# A fitted model's guesses for possibly hypothetical materials

Ti2In5 contact on CdZnTe2(001) by ML-r²SCAN → interface energy E_int 0.57 J/m2
NbIr3 contact on AlN(0001) by ML-r²SCAN → interface energy E_int 2.56 J/m2
Pt2Te3 contact on AlGaAs2(001) by ML-r²SCAN → interface energy E_int 0.63 J/m2
Ni2Ga3 contact on AlP(110) by ML-r²SCAN → interface energy E_int 1.30 J/m2